Estimated by a model fitted to DFT

formula  theory  remark  work of separation [J/m²]
ZrB2 (11-20)/TaAs2 (20-1) interface  ML-estimated r2SCAN+rVV10  -  2.4
HfB12 (100)/K2Se3 (010) interface  ML-estimated r2SCAN+rVV10  this method failed a lab check: work of separation  2
TiW (100) [bcc (100)]/Nb4AlC3 (0001) interface  ML-estimated r2SCAN+rVV10  -  4
rhombohedral CuAlO2 (01-12)/TiPtGe (100) interface  ML-estimated r2SCAN+rVV10  -  1.5
YIr2 (111)/V5Si3 (101) interface  ML-estimated r2SCAN+rVV10  -  4.4
cubic PbTiO3 (110)/trigonal La2O3 (01-11) interface  ML-estimated r2SCAN+rVV10  -  1.3
SrPd5 (10-10)/Pd2Ge (10-10) interface  ML-estimated r2SCAN+rVV10  -  3.3
Sc5Si3 (10-10)/LiC (101) interface  ML-estimated r2SCAN+rVV10  this method failed a lab check: work of separation  1.5
ScSi (111)/Hf2Ge (101) interface  ML-estimated r2SCAN+rVV10  -  3.2
AuSn4 (001)/Au (100) interface  ML-estimated r2SCAN+rVV10  -  1.8
CaHCl (001)/Cu3NbSe4 (110) interface  ML-estimated r2SCAN+rVV10  -  0.3
Pd7Se2 (001)/AlGaAs2 (100) [zincblende (110)] interface  ML-estimated r2SCAN+rVV10  this method failed a lab check: work of separation  2
In (001)/PbTe (100) interface  ML-estimated r2SCAN+rVV10  this method failed a lab check: work of separation  0.6
ZnSnSb2 (110)/CsBr (110) interface  ML-estimated r2SCAN+rVV10  -  0.3
VTc (100)/RbErS2 (10-14) interface  ML-estimated r2SCAN+rVV10  this method failed a lab check: work of separation  1.5
Fm-3m Co(100) on R-3c Ti2O3(11-20)  ML-estimated r2SCAN+rVV10  -  2.8